compound & space group & functional & result \\
\hline
film of Au$_{2}$O$_{3}$(010) on Ag$_{2}$SiO$_{3}$(010), lattice match 2 & - & ML-r2SCAN+rVV10 with HSE06 band edges & valence offset (film less substrate) -0.41 eV \\
cubic CaNpF$_{6}$ & Fm-3m, no. 225 & ML-r2SCAN meta-GGA & mean electron effective mass 17.5 m_e \\